Calculated results with some random noise added

crystal	symmetry	system	method	remark	result
h-BN	-	vacancy–H defect pair (V_{N}–Hᵢ)	approximate HSE06	-	E_b (Fermi energy at the valence band edge, positive if bound) 0.63 eV
monoclinic HfO₂	No. 14	F–Y defect pair (F_{O}–Y_{Hf})	approximate HSE06	-	E_b (F_{O}⁰ + Y_{Hf}⁻¹ ⇌ (F_{O}–Y_{Hf})⁻¹, positive if bound) 0.58 eV
Si2N2O	Cmc21	vacancy of O next to a vacancy of Si	approximate HSE06	v_O–v_Si(-4) may not be converged; v_Si(-4) may not be converged; v_Si can rearrange into a lower defect	E_b (Fermi energy at the conduction band edge, positive if bound) 0.5 eV
4H-SiC	-	Al–Be defect pair (Al_{Si}–Be_{Si})	approximate HSE06	-	E_b (Fermi energy at mid-gap, positive if bound) -0.78 eV
monoclinic ZrO₂	No. 14	C–Ti defect pair (C_{O}–Ti_{Zr})	approximate HSE06	some electrons of C_O–Ti_Zr(-3) may be the host's own	E_b (C_{O}⁻² + Ti_{Zr}⁻¹ ⇌ (C_{O}–Ti_{Zr})⁻³, positive if bound) -0.64 eV
diamond-cubic Ge	No. 227	B–Si defect pair (B_{Ge}–Si_{Ge})	approximate HSE06	-	E_b (B_{Ge}⁻¹ + Si_{Ge}⁰ ⇌ (B_{Ge}–Si_{Ge})⁻¹, positive if bound) -0.15 eV
wurtzite GaN	P63mc	As on N's site next to B on Ga's site	approximate HSE06	-	E_b (neutral pair from neutral constituents, positive if bound) 0.62 eV
CuAu-type InGaAs₂	-	C–C defect pair (C_{As}–C_{As}), ordered alloy phase	approximate HSE06	the host may rearrange around C_As–C_As(0)	E_b (neutral pair from neutral constituents, positive if bound) 0.1 eV
beta-Ga₂O₃	-	In–Zr defect pair (In_{Ga}–Zr_{Ga})	approximate HSE06	-	E_b (In_{Ga}⁰ + Zr_{Ga}⁺¹ ⇌ (In_{Ga}–Zr_{Ga})⁺¹, positive if bound) -0.02 eV
monoclinic InGaZnO₄	No. 10	Li–vacancy defect pair (Li_{Zn}–V_{Ga}), ordered alloy phase	approximate HSE06	the host may rearrange around Li_Zn–v_Ga(+1); Li_Zn–v_Ga can rearrange into a lower defect; the host may rearrange around v_Ga(0); v_Ga can rearrange into a lower defect	E_b (Li_{Zn}⁺¹ + V_{Ga}⁰ ⇌ (Li_{Zn}–V_{Ga})⁺¹, positive if bound) 1.99 eV
bixbyite Y₂O₃	-	Al–Ge defect pair (Al_{Y}–Ge_{Y})	approximate HSE06	some electrons of Al_Y–Ge_Y(-3) may be the host's own; some electrons of Ge_Y(-3) may be the host's own	E_b (Al_{Y}⁰ + Ge_{Y}⁻³ ⇌ (Al_{Y}–Ge_{Y})⁻³, positive if bound) 0.71 eV
C	Fd-3m	As on C's site next to Sn on C's site	approximate HSE06	As_C–Sn_C(0) may not be converged	E_b (As_{C}⁰ + Sn_{C}⁰ ⇌ (As_{C}–Sn_{C})⁰, positive if bound) -2.27 eV
alpha-Al₂O₃	No. 167	Ti–Zr defect pair (Ti_{Al}–Zr_{Al})	approximate HSE06	-	E_b (Ti_{Al}⁺¹ + Zr_{Al}⁺¹ ⇌ (Ti_{Al}–Zr_{Al})⁺², positive if bound) -0.28 eV
monoclinic HfZrO₄	No. 7	Al–Mg defect pair (Al_{Hf}–Mg_{Hf}), ordered alloy phase	approximate HSE06	the host may rearrange around Al_Hf–Mg_Hf(-1)	E_b (Al_{Hf}⁰ + Mg_{Hf}⁻¹ ⇌ (Al_{Hf}–Mg_{Hf})⁻¹, positive if bound) 1.25 eV
wurtzite AlN	-	Sc–Si defect pair (Sc_{Al}–Si_{Al})	approximate HSE06	-	E_b (Sc_{Al}⁰ + Si_{Al}⁻¹ ⇌ (Sc_{Al}–Si_{Al})⁻¹, positive if bound) 0.7 eV
bixbyite In₂O₃	No. 206	Sn–vacancy defect pair (Sn_{In}–V_{O})	approximate HSE06	-	E_b (Sn_{In}⁺¹ + V_{O}⁺² ⇌ (Sn_{In}–V_{O})⁺³, positive if bound) -1.1 eV
periclase (MgO)	-	F–H defect pair (F_{O}–Hᵢ)	approximate HSE06	-	E_b (Fermi energy at the conduction band edge, positive if bound) 2.28 eV
zincblende InP	-	N–Sn defect pair (N_{P}–Sn_{In})	approximate HSE06	-	E_b (N_{P}⁰ + Sn_{In}⁺¹ ⇌ (N_{P}–Sn_{In})⁺¹, positive if bound) -0.45 eV
low quartz (SiO₂)	-	Ge–vacancy defect pair (Ge_{Si}–V_{Si})	approximate HSE06	Ge_Si–v_Si(-4) has rearranged away from the named sites; Ge_Si–v_Si(-4) may not be converged; Ge_Si–v_Si can rearrange into a lower defect; v_Si(-4) may not be converged	E_b (Ge_{Si}⁰ + V_{Si}⁻⁴ ⇌ (Ge_{Si}–V_{Si})⁻⁴, positive if bound) 0.96 eV
2H-WSe₂	-	Mo–O defect pair (Mo_{W}–O_{Se})	approximate HSE06	-	E_b (Fermi energy at mid-gap, positive if bound) -0.26 eV
ZB GaAs	-	Be–Be defect pair (Be_{Ga}–Be_{Ga})	approximate HSE06	-	E_b (Be_{Ga}⁻¹ + Be_{Ga}⁻¹ ⇌ (Be_{Ga}–Be_{Ga})⁻², positive if bound) -0.45 eV
3C-GaP	-	Te–Zn defect pair (Te_{P}–Zn_{Ga})	approximate HSE06	-	E_b (Fermi energy at the conduction band edge, positive if bound) 0.42 eV
beta-Si₃N₄	No. 176	Si–Ti defect pair (Si_{N}–Ti_{Si})	approximate HSE06	some electrons of Si_N–Ti_Si(-4) may be the host's own; Si_N–Ti_Si(-4) may not be converged	E_b (Si_{N}⁻¹ + Ti_{Si}⁻² + e⁻ ⇌ (Si_{N}–Ti_{Si})⁻⁴, positive if bound) 0.03 eV
diamond cubic Si	-	Ge–Na defect pair (Ge_{Si}–Naᵢ)	approximate HSE06	-	E_b (Ge_{Si}⁰ + Naᵢ⁺¹ ⇌ (Ge_{Si}–Naᵢ)⁺¹, positive if bound) 0.6 eV
2H-MoS₂	No. 194	C–N defect pair (C_{S}–N_{S})	approximate HSE06	-	E_b (Fermi energy at mid-gap, positive if bound) 0.8 eV
bixbyite Sc₂O₃	-	F–Si defect pair (F_{O}–Si_{Sc})	approximate HSE06	-	E_b (F_{O}⁺¹ + Si_{Sc}⁺¹ ⇌ (F_{O}–Si_{Sc})⁺², positive if bound) 0.18 eV
HfSiO4	I41/amd	P on Si's site next to Si on Hf's site	approximate HSE06	P_Si–Si_Hf(-4) may not be converged; the host may rearrange around P_Si–Si_Hf(-4)	E_b (P_{Si}⁻² + Si_{Hf}⁻² ⇌ (P_{Si}–Si_{Hf})⁻⁴, positive if bound) 1.63 eV
hexagonal La₂O₃	-	Al–N defect pair (Al_{La}–N_{O})	approximate HSE06	the host may rearrange around N_O(+2)	E_b (Al_{La}⁰ + N_{O}⁺² ⇌ (Al_{La}–N_{O})⁺², positive if bound) 1.03 eV